Estimated by a model fitted to DFT

At the ML-estimated HSE06 level, Sc on Sn's site next to a vacancy of Sn in rutile SnO2 (P42/mnm) (remark: shallow levels aren't counted) shows a ε(-3/-4) referenced to the valence band edge of 2.64 eV.
According to surrogate HSE06, the I_O-Sn_Sc complex in bixbyite Sc2O3 (remark: shallow levels aren't counted) has a location of ε(0/-2) above the valence band edge of 5.18 eV.
According to ML-predicted HSE06, the Re_Hf-W_Hf complex in polar orthorhombic HfO2 (remark: shallow levels aren't counted) has a -5/-7 charge-state transition energy above the VBM of 5.69 eV.
According to ML-predicted HSE06, the C_O-Y_Si pair in hafnon, HfSiO4 (remark: shallow levels aren't counted) has a +1/0 level, VBM-referenced of 3.57 eV.
At the surrogate HSE06 level, the first-neighbour pair formed by the Cr_i defect and the Sn-on-Ga substitution in wurtzite GaN (remark: shallow levels aren't counted) shows a transition level above valence band (+4/+3) of 0.07 eV.
At the surrogate HSE06 level, In on Zr's site next to P on Hf's site in Hf0.5Zr0.5O2 in hafnia's polar orthorhombic form, with Hf and Zr in alternate (001) planes (remark: shallow levels aren't counted) shows a +1/0 thermodynamic level (from VBM) of 0.65 eV.
At the estimated HSE06 level, Lu on C's site next to Sn on Si's site in zinc-blende SiC (remark: shallow levels aren't counted) shows a +2/+1 ionization level above the VBM of 0.72 eV.
According to ML-estimated HSE06, substitutional Sn on the Al site next to an interstitial K atom in alpha-Al2O3 (R-3c) (remark: shallow levels aren't counted) has a ε(0/-2) referenced to the valence band edge of 7.61 eV.
According to estimated HSE06, F on the O sublattice with one Ni atom in an interstitial position as its nearest neighbour in monoclinic ZrO2 (remark: shallow levels aren't counted) has a E(+1/0) − E_VBM of 4.73 eV.
At the ML-predicted HSE06 level, Ag on B's site next to interstitial Li in hexagonal BN (remark: shallow levels aren't counted) shows a transition level for +1/0 relative to the VBM of 0.67 eV.
At the ML-predicted HSE06 level, one Mo atom in place of a host In atom with Ti occupying one Ga site as its nearest neighbour in In0.5Ga0.5As, with In and Ga in alternate (001) planes (the real alloy is mostly random) (remark: shallow levels aren't counted) shows a +2/+1 thermodynamic level (from VBM) of 0.3 eV.
According to estimated HSE06, Ga at a site normally held by P with the In monovacancy as its nearest neighbour in zinc-blende InP (remark: shallow levels aren't counted) has a E(+3/+2) − E_VBM of 0.07 eV.